Surrogate-model predictions

A Mg_Al substitution paired with Mn on the Al site in θ-Al2O3 was studied in surrogate HSE06, where its fixed-charge binding energy (q = +1) equals 1.13 eV.
A complex of the Ni-on-Ge substitution and the Mo_Ge substitutional defect at nearest-neighbour separation in rutile GeO2 was studied in ML-HSE06 (remark: shallow levels aren't counted), where its transition level for +2/+1 relative to the VBM equals 0.42 eV.
Within estimated HSE06, nitrogen substituting for oxygen paired with scandium on the hafnium site in m-HfO2 is found to have a reaction energy gain for N_O(+4) + Sc_Hf(0) → N_O–Sc_Hf(+4) of 1.66 eV.
Within ML-HSE06, a nearest-neighbor pair of strontium substituting for gallium and an Al_Ga substitution in crystalline InGaZnO4, with Ga and Zn ordered in rows is found to have a neutral complex dissociation energy of 0.13 eV.
One Na atom in an interstitial position adjacent to the Li_i defect in α-quartz SiO2 was studied in ML-estimated HSE06, where its neutral binding energy equals 3.48 eV.
A Ca atom occupying an In site beside Al at an In site in c-In2O3 was studied in ML-estimated HSE06, where its binding energy (positive if they attract) (Al_In(+1) + Ca_In(0) → Al_In–Ca_In(+1)) equals 0.53 eV.
Interstitial H next to interstitial Mn in wurtzite AlN was studied in estimated HSE06, where its pair binding energy (H_i(+1) + Mn_i(+3) → H_i–Mn_i(+4)) equals -1.23 eV.
Within ML-HSE06, Ca on Ga's site next to Mg on Ga's site in β-Ga2O3 is found to have a binding energy (positive if they attract) (Ca_Ga(-1) + Mg_Ga(-1) → Ca_Ga–Mg_Ga(-2)) of -0.47 eV.